Approximate values: calculated results with some random noise added.

Result for substitutional Ga on Ge or Si sites at the Si0.75Ge0.25/Si(110) interface (1.19×10¹⁴ per cm²) (remark: the alloy is an ordered stand-in), approximate HSE06 level, interfacial segregation energy (Si bulk reference): about -0.23 eV.
Question: For the point defect C_{N} in Si2N2O (disilicon dinitride oxide) (#36), what is the (+/0) donor level above the valence band in approximate HSE06? Answer: about -0.16 eV.
System: Mg_{Zn}-In_{Zn} in wurtzite zinc oxide (#186); functional: approximate HSE06; binding energy Eb (positive if bound) for neutral pair from neutral constituents: 0.21 eV.
The predicted VBO (Ca2GeO4 − Zr3N4) for a Ca2GeO4 (100)/Zr3N4 (100) junction, using approximate r2SCAN+rVV10 with HSE06 band edges, is about -2.69 eV.
